Formula, Space group, System, Functional, Formation energy E_f [eV]
CdSTeZn, "R3m, #160", "neutral sulfur vacancy defect, S-rich", ML-r²SCAN, 3.15